Predictions of a model fitted to DFT for possibly hypothetical materials (not first-principles results)

Q: What does ML-HSE06 give for a (010) slab of SrRuO4 (No. 14) (from the bulk band edges)?
A: The electron affinity is 4.13 eV.

Task: estimate the ML-r2SCAN result for Au4RuTe4 (No. 121).
Answer: ratio of bulk modulus to shear modulus 3.08